ML-r²SCAN+U+rVV10 predicts that the orthorhombic Sr₃CrF₈(011) surface [Immm, no. 71] has a surface formation energy of 0.57 J/m2. ML-r2SCAN meta-GGA gives the tetragonal LiTi₂Ir(110) surface [P4/nmm, no. 129] a surface formation energy of 1.48 J/m2. ML-r2SCAN meta-GGA predicts that the monoclinic Si₁₃As₉(110) surface [P2/m, no. 10] has a surface formation energy of 0.35 J/m2. ML-r2SCAN meta-GGA gives the orthorhombic CaCO₃(100) surface [Pnma, no. 62] a surface formation energy of 0.58 J/m2.